According to an ML model of a dielectric-dependent hybrid with spin–orbit coupling, a PbTiO3/BaZrO3 heterostructure (substrate: Sr0.5Pb0.5Hf0.25Ti0.75O3(001)) (remark: this method failed a lab check) has a conduction band lineup (BaZrO3 measured from PbTiO3) of 1.5 eV. At the ML-r2SCAN+rVV10 level, Rb15InAg3Bi6As (space group C2/m) shows a hole effective mass of 3 mₑ. According to ML-r²SCAN, the O-terminated diamond(110)/MgPd interface has an interface energy of -0.2 J/m^2. At the ML-r2SCAN with HSE06's shift level, glassy Si20.8B10Sc5O64.2 (remark: a learned potential made the glass; this method failed a lab check) shows an estimated band gap energy by the Tauc method of 6.5 eV. At the ML-GGA-PBEsol level, the (10-10) surface of La5LuAl12AgPb (space group P3m1) shows an electron work function of 3.2 eV. According to ML-r2SCAN with HSE06's shift, glassy Hf18Lu11.1Mg9.2O61.8 (remark: a learned potential made the glass; this method failed a lab check) has an estimated band gap energy by the Tauc method of 5.5 eV. At the ML-r2SCAN+rVV10 level, F-43m InP(110) on C2/m BiSe2(10-1) (remark: this method failed a lab check) shows a work of separation W_sep of 1.0 J/m^2. According to ML-r²SCAN, RuCoYSi2 (space group I-4m2, No. 119) has a B0 of 158 GPa. At the ML-r2SCAN+rVV10 level, Sc4Ag3NaS8 (space group R-3m, No. 166) shows an effective mass of electrons of 1.0 mₑ. According to ML-r2SCAN+rVV10, P-4m2 AlInAs2(100) [zincblende (110)] on R-3m KYS2(10-11) (remark: this method failed a lab check) has a work of separation W_sep of 0.5 J/m^2. At the ML-r2SCAN+rVV10 level, Nb2Te3SBr12 (space group Fdd2, No. 43) shows a hole effective mass of 7 mₑ. At the ML-RPBE level, the AlPt5Ti(1 1 0) surface (space group P4/mmm, No. 123) shows a DFT-RPBE adsorption energy E_ads of H of -0.5 eV.